Estimates, from a fitted model

Columns: ML-estimated formation enthalpy [eV/atom]; ML-estimated Debye temperature [K]; ML-estimated thermal conductivity [W m⁻¹ K⁻¹]
Cd1 F3 (P42/mnm, tetragonal) is -1.92, 257, 3.16
Cl1 Ge1 N1 is -0.55, 299, 9.2
Mn2.9Sn0.1O4 is -2.02, 483, 3.82
O1 S1 Ti1 is -2.31, 435, 4.63
CaY3F11 is -4.40, 435, 2.50
NdO4 is -1.97, 348, 2.21
Cu1 Te6 is -0.03, 163, 5.7
Er5Sb2P3 is -1.48, 283, 8.3
Mg3 O6 Te1 is -2.47, 615, 5.7
Li2 Si1 is -0.25, 557, 10.3